Machine-learning estimates, not calculations

Q: What does estimated r2SCAN+rVV10 give for Pm-3m VIr3(111) on P-3m1 SrZn2P2(0001) (remark: this method failed a lab check: work of separation)?
A: The separation work is 2.29 J m⁻².

Task: estimate the estimated r2SCAN+rVV10 result for Fm-3m Ac(100) on P4/mmm MnAl(001).
Answer: separation work 2.43 J m⁻²

Q: What does estimated r2SCAN+rVV10 give for a cubic La(110)/tetragonal Si3Ge(112) [diamond structure (110)] junction (remark: this method failed a lab check: work of separation)?
A: The separation work is 3.12 J m⁻².

Task: estimate the estimated r2SCAN+rVV10 result for a face-centered cubic Pt(100)/tetragonal TiH2(112) junction.
Answer: separation work 3.83 J m⁻²

Q: What does estimated r2SCAN+rVV10 give for a full-Heusler Co2FeAl(100)/orthorhombic V2B3(010) junction?
A: The separation work is 4.79 J m⁻².

Task: estimate the estimated r2SCAN+rVV10 result for C2/m SrBi2O4(100) on Fm-3m PbSe(100).
Answer: separation work 0.32 J m⁻²

Task: estimate the estimated r2SCAN+rVV10 result for Pm-3m MgAu(100) on P4/mmm TiAlN2(110) [rock salt (100)].
Answer: separation work 1.34 J m⁻²

Task: estimate the estimated r2SCAN+rVV10 result for a hexagonal NdGa2(10-12)/cubic Mg3NF3(100) junction (remark: this method failed a lab check: work of separation).
Answer: separation work 1.21 J m⁻²